Estimates from a network trained on simulations (not simulated directly):

Q: What does ML-DFT-r2SCAN give for Al2Ti5Ge2O12 (Pmma)?
A: The cohesive energy per atom is 6.28 eV/atom.